- Nb5Si3/3C-SiC (100): ML-r2SCAN with HSE06 band edges (remark: this method failed a lab check) E_c − E_F at the interface 0.4 eV
- NbNi3/ZnS (001): ML-r2SCAN with HSE06 band edges (remark: this method failed a lab check) E_c − E_F at the interface 1.2 eV
- Cu2Sb/diamond (100): ML-r2SCAN with HSE06 band edges (remark: this method failed a lab check) E_c − E_F at the interface 4.5 eV
- NbRh3/AlN (10-10): ML-r2SCAN with HSE06 band edges (remark: this method failed a lab check) E_c − E_F at the interface 3.0 eV
- Hf2Ga3/Ga2AsSb (001): ML-r2SCAN with HSE06 band edges (remark: this method failed a lab check) E_c − E_F at the interface 0.1 eV
- MoIr3/6H-SiC (0001): ML-r2SCAN with HSE06 band edges (remark: this method failed a lab check) E_c − E_F at the interface 1.8 eV
- Au3In/ZnS (110): ML-r2SCAN with HSE06 band edges (remark: this method failed a lab check) E_c − E_F at the interface 1.7 eV
- TiIr/CdS (0001): ML-r2SCAN with HSE06 band edges (remark: this method failed a lab check) E_c − E_F at the interface -0.1 eV